Estimated by a model fitted to DFT

tetragonal MoSi<sub>2</sub>(001) covered by tetragonal TiH<sub>2</sub>(101) by ML-estimated r²SCAN+rVV10 => ideal work of separation (W<sub>sep</sub>) 2.43 J/m²
tetragonal LuPO<sub>4</sub>(110) covered by tetragonal TeO<sub>2</sub>(101) by ML-estimated r²SCAN+rVV10 => ideal work of separation (W<sub>sep</sub>) 0.55 J/m²
cubic BaTe(100) covered by tetragonal PrSF(001) by ML-estimated r²SCAN+rVV10 => ideal work of separation (W<sub>sep</sub>) 0.35 J/m²
Pm-3n W(100) on P63/mmc Ti2AlN(0001) by ML-estimated r²SCAN+rVV10 => ideal work of separation (W<sub>sep</sub>) 5.65 J/m²
Fd-3m YIr2(111) on P63/mmc Sm(0001) by ML-estimated r²SCAN+rVV10 => ideal work of separation (W<sub>sep</sub>) 3.23 J/m²
orthorhombic NiGe(101) covered by rhombohedral PdCoO<sub>2</sub>(01-12) by ML-estimated r²SCAN+rVV10 => ideal work of separation (W<sub>sep</sub>) 2.28 J/m²
hexagonal Ru(0001) covered by cubic Y<sub>2</sub>C<sub>3</sub>(110) by ML-estimated r²SCAN+rVV10 => ideal work of separation (W<sub>sep</sub>) 2.81 J/m²
trigonal BaMg<sub>2</sub>P<sub>2</sub>(0001) covered by tetragonal CoGa<sub>3</sub>(111) by ML-estimated r²SCAN+rVV10 (remark: this method failed a lab check: work of separation) => ideal work of separation (W<sub>sep</sub>) 1.22 J/m²
cubic ZrW<sub>2</sub>(110) covered by orthorhombic Ru<sub>2</sub>Si(001) by ML-estimated r²SCAN+rVV10 => ideal work of separation (W<sub>sep</sub>) 5.74 J/m²
tetragonal YB<sub>4</sub>(100) covered by cubic FeCo(110) by ML-estimated r²SCAN+rVV10 => ideal work of separation (W<sub>sep</sub>) 2.55 J/m²
tetragonal Ba<sub>4</sub>As<sub>2</sub>O(101) covered by trigonal TiSe<sub>2</sub>(0001) by ML-estimated r²SCAN+rVV10 (remark: this method failed a lab check: work of separation) => ideal work of separation (W<sub>sep</sub>) 0.71 J/m²
rhombohedral Bi(0001) covered by hexagonal WB<sub>2</sub>(0001) by ML-estimated r²SCAN+rVV10 => ideal work of separation (W<sub>sep</sub>) 1.56 J/m²